Surrogate-model predictions

[estimated HSE06] rhombohedral LaAlO3 (R-3c), Mn atom occupying a La site next to a Li atom at an interstitial site: fixed-charge binding energy for Mn_La(0) + Li_i(+1) → Mn_La–Li_i(+1) = 0.51 eV